Surrogate-model predictions

According to ML-predicted HSE06, O in place of one Si atom next to a Sc_Si substitution in 4H-SiC (remark: shallow levels aren't counted) has a transition level below conduction band (+1/0) of 2.1 eV.